Machine-learning estimates for known or invented materials:

Task: estimate the ML-r2SCAN+rVV10 result for cubic ZnGa2O4(100) deposited on cubic RbI(110) (remark: this method failed a lab check).
Answer: work of separation 0.68 J m⁻²

Q: What does ML-r2SCAN+rVV10 give for orthorhombic MoO3(100) deposited on cubic SiGe(110) (remark: this method failed a lab check)?
A: The work of separation is 1.33 J m⁻².